These calculated values have been blurred a little, so none is exact

approximate HSE predicts that C on O's site next to Ca on Zr's site in monoclinic ZrO2 (P21/c) (remark: the host may rearrange around C_O–Ca_Zr(+1)) has a (+/-) CTL above the VBM of 3.43 eV.